Estimates for ideal, clean interfaces

[estimated r2SCAN+rVV10] palladium(001)/hafnium nitride (001) (remark: this method has passed no lab check, and failed one on pairs that react): work of separation = 4.04 J/m2
[estimated r2SCAN+rVV10] cubic cobalt aluminide (110)/cubic YPt3(110) interface: work of separation = 4.7 J/m2
[estimated r2SCAN+rVV10] C2/m AlWO4(20-1) on I-42d CuAlSe2(101): work of separation = 1.13 J/m2
[estimated r2SCAN+rVV10] hexagonal CaIn2P2(0001)/orthorhombic Ag2BaSnS4(010) interface: work of separation = 1.21 J/m2
[estimated r2SCAN+rVV10] cubic copper(100)/orthorhombic chromium tetraboride (100) interface: work of separation = 3.52 J/m2
[estimated r2SCAN+rVV10] R-3c Ni3C(10-14) on Fd-3m HfMo2(111): work of separation = 5.28 J/m2
[estimated r2SCAN+rVV10] tetragonal strontium tungstate (001)/cubic strontium titanate (110) interface: work of separation = 0.76 J/m2
[estimated r2SCAN+rVV10] hexagonal hafnium(0001)/cubic rubidium fluoride (100) interface (remark: this method failed a lab check: work of separation): work of separation = 0.82 J/m2